formula  theory  remark  result
amorphous La46Si33Sc21 oxide  ML-DFT-HSE06  a learned potential made the glass  estimated gap with tail states 5.5 eV
melt-quenched amorphous silicon aluminum strontium oxide (Al/(Si+Al+Sr) = 0.18, Sr/(Si+Al+Sr) = 0.09)  ML-DFT-HSE06  a learned potential made the glass  estimated gap with tail states 5.7 eV
melt-quenched amorphous As–Se–S (8 at.% As, 16 at.% Se and 76 at.% S)  ML-DFT-HSE06  a learned potential made the glass  estimated gap without tail states 2.9 eV
melt-quenched amorphous silicon lanthanum tantalum oxide (La/(Si+La+Ta) = 0.25, Ta/(Si+La+Ta) = 0.11)  ML-DFT-r2SCAN  a learned potential made the glass  estimated gap with tail states 4.3 eV